Machine-learning estimates for possibly hypothetical materials (not calculations)

Q: What does ML-r2SCAN meta-GGA give for Sc3Zr4In [P4/mmm]?
A: The unscreened Drude plasma energy is 2.8 eV.

Task: estimate the ML-r2SCAN meta-GGA result for CaPdIrIn<sub>2</sub> [P4/nmm].
Answer: unscreened Drude plasma energy 4.5 eV

Task: estimate the ML-r2SCAN meta-GGA result for Yb<sub>2</sub>MgAl<sub>2</sub>Zn [P-62m].
Answer: unscreened Drude plasma energy 3.1 eV

Q: What does ML-r2SCAN meta-GGA give for Sc<sub>8</sub>P<sub>2</sub>Te [C2/m]?
A: The unscreened Drude plasma energy is 1.8 eV.